At the ML-r2SCAN meta-GGA level, largely disordered IrTi on top of Al2O3 (remark: a learned potential made the glass) shows a unrelaxed work of separation of 3.75 J/m².
At the ML-r2SCAN meta-GGA level, ScTi on top of SiO2 (remark: a learned potential made the glass) shows a unrelaxed work of separation of 3.65 J/m².